## BaRhS2 [Cmcm]
ML-r2SCAN+rVV10 results
mean sound speed: 2.47 km/s